Surrogate-model predictions

When Pnma MoGe2(001) on Pnma Fe3C(110) is calculated with surrogate r2SCAN+rVV10, the interfacial work of separation is 3.4 J m⁻². When FeRh(110) (Pm-3m) on GeTe(100) (Fm-3m) is calculated with surrogate r2SCAN+rVV10 (remark: this method failed a lab check: work of separation), the interfacial work of separation is 2 J m⁻². We ran surrogate r2SCAN+rVV10 on Fm-3m TiC(100) on Pnma LaGaO3(100) (remark: this method failed a lab check: work of separation) and found that its interfacial work of separation is 1.4 J m⁻². When MgAl2O4(100) (Fd-3m) on Rb2O(111) (Fm-3m) is calculated with surrogate r2SCAN+rVV10, the interfacial work of separation is 0.9 J m⁻². When ThRh3(100) (Pm-3m) on VB2(10-11) (P6/mmm) is calculated with surrogate r2SCAN+rVV10, the interfacial work of separation is 4.4 J m⁻². We ran surrogate r2SCAN+rVV10 on CuPd(110) on Mo2N(100) (anti-anatase structure) (remark: this method has passed no lab check, and failed one on pairs that react) and found that its interfacial work of separation is 3.3 J m⁻². When TiSi(001) (Pnma) on LaCu2(0001) (P6/mmm) is calculated with surrogate r2SCAN+rVV10, the interfacial work of separation is 2.9 J m⁻². We ran surrogate r2SCAN+rVV10 on Nb3B4(001) (Immm) on ThRh3(110) (Pm-3m) and found that its interfacial work of separation is 5.2 J m⁻². When ZnS(100) (F-43m) on AlP(100) (F-43m) is calculated with surrogate r2SCAN+rVV10, the interfacial work of separation is 2.8 J m⁻². When HoTl(111) (Pm-3m) on MoSi2(110) (I4/mmm) is calculated with surrogate r2SCAN+rVV10, the interfacial work of separation is 2.6 J m⁻². We ran surrogate r2SCAN+rVV10 on ZrSi(010) (Cmcm) on SrTiO3(100) (Pm-3m) (remark: this method failed a lab check: work of separation) and found that its interfacial work of separation is 1.9 J m⁻². When Cmcm Fe3Al2Si4(010) on Fm-3m KI(110) is calculated with surrogate r2SCAN+rVV10 (remark: this method failed a lab check: work of separation), the interfacial work of separation is 0.5 J m⁻². When Hf(0001) in contact with Ta2C(01−12) is calculated with surrogate r2SCAN+rVV10 (remark: this method has passed no lab check, and failed one on pairs that react), the interfacial work of separation is 4 J m⁻². We ran surrogate r2SCAN+rVV10 on ZnO(10-10) (P63mc) on SrMg2N2(0001) (P-3m1) and found that its interfacial work of separation is 1.7 J m⁻². We ran surrogate r2SCAN+rVV10 on Pnma Ca2Ge(011) on Fd-3m Gd2Sn2O7(110) and found that its interfacial work of separation is 1.5 J m⁻². When I41/a CaMoO4(001) on P21/c TaON(100) is calculated with surrogate r2SCAN+rVV10, the interfacial work of separation is 1.8 J m⁻². We ran surrogate r2SCAN+rVV10 on P63/mmc Ta4AlC3(0001) on R-3c TeO3(01-12) (remark: this method failed a lab check: work of separation) and found that its interfacial work of separation is 8.2 J m⁻². When P63/mmc RhTe(10-11) on Fm-3m NaCl(100) is calculated with surrogate r2SCAN+rVV10 (remark: this method failed a lab check: work of separation), the interfacial work of separation is 0.3 J m⁻². When P63/mcm Ti5Si3(10-10) on Fd-3m MgSc2S4(110) is calculated with surrogate r2SCAN+rVV10 (remark: this method failed a lab check: work of separation), the interfacial work of separation is 2.3 J m⁻². We ran surrogate r2SCAN+rVV10 on Cmcm ZrSi2(010) on R-3c Al2O3(11-23) (remark: this method failed a lab check: work of separation) and found that its interfacial work of separation is 2.1 J m⁻². We ran surrogate r2SCAN+rVV10 on Pnma NiGe(001) on Pnnm CaBr2(010) (remark: this method failed a lab check: work of separation) and found that its interfacial work of separation is 0.3 J m⁻². When CoGa3(001) (P42/mnm) on IrGe4(10-11) (P3121) is calculated with surrogate r2SCAN+rVV10, the interfacial work of separation is 2.4 J m⁻². We ran surrogate r2SCAN+rVV10 on Cs2HgO2(101) (I4/mmm) on AlSb(111)B (F-43m) and found that its interfacial work of separation is 1.2 J m⁻². When AgMg(110) in contact with VB(101) is calculated with surrogate r2SCAN+rVV10 (remark: this method has passed no lab check, and failed one on pairs that react), the interfacial work of separation is 2.5 J m⁻². We ran surrogate r2SCAN+rVV10 on MgPd(100) (Pm-3m) on Cs2GeF6(111) (Fm-3m) (remark: this method failed a lab check: work of separation) and found that its interfacial work of separation is 0.3 J m⁻². When Nb(110) in contact with α-cristobalite-type SiO2(001) is calculated with surrogate r2SCAN+rVV10 (remark: this method failed a lab check: a work of adhesion's change between two substrates), the interfacial work of separation is 2.9 J m⁻². We ran surrogate r2SCAN+rVV10 on F-43m NiMnSb(111) on Fm-3m Ag(100) and found that its interfacial work of separation is 2.3 J m⁻². We ran surrogate r2SCAN+rVV10 on Ce(001) in contact with Na2O(111) (remark: this method failed a lab check: a work of adhesion's change between two substrates) and found that its interfacial work of separation is 0.9 J m⁻². We ran surrogate r2SCAN+rVV10 on Hf3Si2(111) (P4/mbm) on Ta2Si(211) (I4/mcm) and found that its interfacial work of separation is 4 J m⁻². We ran surrogate r2SCAN+rVV10 on InGaAs2(100) (P-4m2) [zincblende (110)] on CuCrO2(1-102) (R-3m) and found that its interfacial work of separation is 0.7 J m⁻². When CdTe(110) (F-43m) on SnO(001) (P4/nmm) is calculated with surrogate r2SCAN+rVV10, the interfacial work of separation is 0.2 J m⁻². When Al(100) (Fm-3m) on ThNi2(0001) (P6/mmm) is calculated with surrogate r2SCAN+rVV10, the interfacial work of separation is 4.2 J m⁻².